# Properties predicted by machine learning

Fm-3m HfN(100) on R3m MoS2(0001); ML-r2SCAN+rVV10 with HSE06 band edges (remark: this method failed a lab check); electron barrier 0.43 eV
(10-1)-oriented Sn2ZrHf6N4 surface [P2/m, #10]; ML-PBEsol; work function 3.48 eV
P-3m1 Sc2C (0001) deposited on Fm-3m SrF2 (110), coincidence cell 3; ML-r2SCAN+rVV10 with HSE06 band edges (remark: this method failed a lab check); electron barrier 1.08 eV
amorphous Hf38Ni62 alloy; ML-r²SCAN (remark: a learned potential made the glass); formation energy -0.37 eV/atom
BaSb3S6 [P-62m]; ML-r2SCAN, from the Fermi surface; mean plasma frequency 1.64 eV
K2MnAlTe4 [I-4]; ML-r2SCAN+rVV10; plasma frequency 1.29 eV
Ca5Ga2As6 [Pbam], Mo on As's site; ML-HSE06 (remark: further charges may be stable); transition level above valence band (+1/0) 0.24 eV
Pt2PbBa3O9 [P-3m1, #164]; ML-r²SCAN; plasma frequency 1.32 eV
SrSe2O5 [P2_1/c, #14]; ML-r²SCAN; electronic permittivity 3.21
P4/nmm BaHBr (001)/Pm-3m PbTiO3 (100) stack; ML-r2SCAN+rVV10 (remark: this method failed a lab check); work of separation 0.47 J/m²
Au13CuIn2Nb10 [Pm, #6]; ML-r²SCAN; shear modulus 51 GPa
a-Al0.61Si0.2Mg0.19O1.505; an ML model of a learned potential; density 2.75 g/cm³